| compound | functional | remark | Schottky barrier to the conduction band [eV] |
|---|---|---|---|
| cubic Al (100)/rhombohedral ZnSnF6 (01-12) | ML-r2SCAN+rVV10 with HSE06 band edges | this method failed a lab check | 0.07 |
| P63/mcm Y5Ge3(0001) on P42/nmc ZrO2(101) | ML-r2SCAN+rVV10 with HSE06 band edges | this method failed a lab check | 0.86 |